Surrogate-model predictions

- diamond (C), Si at a site normally held by C and one C atom in an interstitial position on neighbouring sites: surrogate HSE06 binding energy (Fermi level at mid-gap) 1.21 eV